Crystal	Space group	Method	Bulk modulus under hydrostatic loading [GPa]
AsF$_{4}$NaSe	P2$_{1}$/c	ML-r²SCAN	17
Ca$_{3}$Cu$_{4}$Zn$_{2}$	C2/m	ML-r²SCAN	53
AlAuBa$_{4}$	C2/c	ML-r²SCAN	13
Ag$_{4}$Na$_{4}$S$_{10}$SeTe	Fdd2	ML-r²SCAN	31
NbVZn	Imma	ML-r²SCAN	165
InSiTe$_{3}$	P$\bar{3}$1m	ML-r2SCAN+rVV10	23
Ag$_{6}$Cu$_{6}$Tb	Immm	ML-r²SCAN	115
Ag$_{2}$Ga$_{3}$Zn	P4/mmm	ML-r²SCAN	79
Li$_{2}$RuSi$_{3}$	P6$_{3}$/mmc	ML-r²SCAN	116
BiInS3	Ama2	ML-r2SCAN+rVV10	30
Na2TaNbSe4	P-6m2	ML-r²SCAN	68
La2V2Ge3O13	Pm	ML-r2SCAN+U	110